Surrogate-model predictions for real and hypothetical materials (not first-principles results)

[ML-DFT-r2SCAN] rhombohedral Pt2AuSi4 (space group No. 166): plasma energy ħω_p = 5.81 eV
[ML-DFT-r2SCAN] orthorhombic ScBi2 (space group No. 70), neutral vacancy on the Sc sublattice (V_Sc), Sc-rich: formation enthalpy = 2.10 eV